compound; symmetry; functional; result
GeRuO4; P2/c, No. 13; ML-r2SCAN; largest site-resolved magnetic moment 1.1 μB
tetragonal CoPt(101)/tetragonal BaTiO3(210) interface; -; ML-r²SCAN+rVV10; interfacial dipole 1.5 eV